Estimated by a model fitted to DFT

We ran ML-predicted HSE06 on P on Si's site next to interstitial Be in 4H-SiC (P63mc) and found that its binding energy E_b (energy released on pairing) for P(Si)• + Be(i)•• -> (P(Si)-Be(i))••• is -1.1 eV.
When a substitutional fluorine impurity at the oxygen site next to lithium in an interstitial position in monoclinic hafnium oxide is calculated with estimated HSE06, the binding energy E_b (energy released on pairing) for F(O)• + Li(i)′ -> (F(O)-Li(i))× is 0.62 eV.
We ran surrogate HSE06 on P on Si's site next to S on O's site in alpha-quartz SiO2 (P3221) and found that its binding energy E_b (energy released on pairing) for P(Si)′ + S(O)× -> (P(Si)-S(O))′ is 1.2 eV.
When Re on Al's site next to a vacancy of O in α-Al2O3 (R-3c) is calculated with surrogate HSE06, the binding energy E_b (energy released on pairing) for Re(Al)′′ + V(O)′ -> (Re(Al)-V(O))′′′ is 2.53 eV.
We ran ML-estimated HSE06 on a substitutional beryllium impurity at the gallium site next to a substitutional strontium impurity at the gallium site in wurtzite gallium nitride (P63mc, #186) and found that its binding energy E_b (energy released on pairing) for Be(Ga)× + Sr(Ga)× -> (Be(Ga)-Sr(Ga))× is 1.27 eV.
When Ta on Zr's site next to Y on Hf's site in HfZrO4 (Pc) (an ordered alloy) is calculated with surrogate HSE06, the binding energy E_b (energy released on pairing) for Ta(Zr)′′′ + Y(Hf)′ -> (Ta(Zr)-Y(Hf))′′′′ is -0.25 eV.
When nitrogen in an interstitial position next to sodium in an interstitial position in diamond cubic silicon is calculated with ML-estimated HSE06, the binding energy E_b (energy released on pairing) for E_F at the VBM is 0.16 eV.
When Se on O's site next to Zn on Zr's site in monoclinic ZrO2 (P21/c) is calculated with ML-HSE06, the binding energy E_b (energy released on pairing) for neutral defects is 3.23 eV.